Properties predicted by machine learning for possibly hypothetical materials

We ran ML-r²SCAN on CdSc2S4 in Fd-3m (at 300 K) and found that its lattice thermal conductivity is 6.9 W/(m K).